Estimated by a model fitted to DFT

{"formula": "orthorhombic Si2N2O", "case": "B_Si-Na_Si pair", "xc": "ML-estimated HSE06", "association energy for B_Si(0) + Na_Si(0) → B_Si–Na_Si(0) [eV]": 1.8}
{"formula": "diamond-cubic Ge", "sg": "Fd-3m", "case": "Ga on Ge's site next to Mg on Ge's site", "xc": "ML-estimated HSE06", "binding energy (attraction positive) for Ga_Ge(-1) + Mg_Ge(-2) + 3 h⁺ → Ga_Ge–Mg_Ge(0) [eV]": -0.08}